Surrogate-model predictions

beta-Si3N4 in P63/m, Fe on Si's site next to Hf on Si's site by estimated HSE06 hybrid DFT -> pairing energy (positive means attraction) for Fe_Si (q = -2) + Hf_Si (q = 0) ⇌ (Fe_Si–Hf_Si) (q = -2) 0.46 eV
monoclinic HfO2 in P21/c, Al on Hf's site next to Sr on Hf's site by ML-predicted HSE06 hybrid DFT -> pairing energy (positive means attraction) for EF = Ev + Eg/2 0.22 eV
HfSiO4 in I41/amd, F on O's site next to interstitial vanadium (V, which isn't a vacancy) by ML-estimated HSE06 hybrid DFT -> pairing energy (positive means attraction) for F_O (q = -1) + vanadium_i (q = 0) ⇌ (F_O–vanadium_i) (q = -1) 1.21 eV
wurtzite BeO in P63mc, #186, Vac_Be-Si_Be by ML-predicted HSE06 hybrid DFT -> pairing energy (positive means attraction) for Si_Be (q = +2) + Vac_Be (q = -2) ⇌ (Si_Be–Vac_Be) (q = 0) 2.78 eV
Si, Mn_i-Pd_Si by ML-estimated HSE06 hybrid DFT -> pairing energy (positive means attraction) for Pd_Si (q = -1) + Mn_i (q = +1) ⇌ (Pd_Si–Mn_i) (q = 0) 1.46 eV
β-Ga2O3, N_i-Ca_Ga by ML-HSE06 hybrid DFT -> pairing energy (positive means attraction) for Ca_Ga (q = -1) + N_i (q = 0) ⇌ (Ca_Ga–N_i) (q = -1) 0.24 eV
GaN, O_i-Hf_Ga by ML-HSE06 hybrid DFT -> pairing energy (positive means attraction) for Hf_Ga (q = +1) + O_i (q = 0) ⇌ (Hf_Ga–O_i) (q = +1) 0.6 eV
alpha-Al2O3 in R-3c, Mo on Al's site next to interstitial Cr by ML-HSE06 hybrid DFT -> pairing energy (positive means attraction) for Mo_Al (q = +3) + Cr_i (q = +3) ⇌ (Mo_Al–Cr_i) (q = +6) -2.86 eV
α-quartz O2Si in P3221, #154, Be_Si-Al_Si by ML-estimated HSE06 hybrid DFT -> pairing energy (positive means attraction) for Al_Si (q = -1) + Be_Si (q = -1) ⇌ (Al_Si–Be_Si) (q = -2) -0.33 eV
Si2N2O in Cmc21, Al on Si's site next to Ga on N's site by estimated HSE06 hybrid DFT -> pairing energy (positive means attraction) for neutral defects 2.26 eV
m-O2Zr, Ta_Zr-Ba_Zr by estimated HSE06 hybrid DFT -> pairing energy (positive means attraction) for Ba_Zr (q = -2) + Ta_Zr (q = +1) ⇌ (Ba_Zr–Ta_Zr) (q = -1) 0.54 eV
GaP, Cu_i-Ca_Ga by estimated HSE06 hybrid DFT -> pairing energy (positive means attraction) for Ca_Ga (q = -1) + Cu_i (q = +1) ⇌ (Ca_Ga–Cu_i) (q = 0) 0.64 eV
AlN, S_N-Mn_Al by estimated HSE06 hybrid DFT -> pairing energy (positive means attraction) for Mn_Al (q = +1) + S_N (q = +1) ⇌ (Mn_Al–S_N) (q = +2) -0.17 eV
4H-CSi, Ge_Si-Ga_C by surrogate HSE06 hybrid DFT -> pairing energy (positive means attraction) for Ga_C (q = +1) + Ge_Si (q = 0) ⇌ (Ga_C–Ge_Si) (q = +1) 0.11 eV
α-OSn in P4/nmm, #129, W_Sn-Ta_Sn by estimated HSE06 hybrid DFT -> pairing energy (positive means attraction) for Ta_Sn (q = +1) + W_Sn (q = +2) ⇌ (Ta_Sn–W_Sn) (q = +3) -0.4 eV
AsGa, Ti_Ga-Sn_Ga by ML-predicted HSE06 hybrid DFT -> pairing energy (positive means attraction) for neutral defects 0.01 eV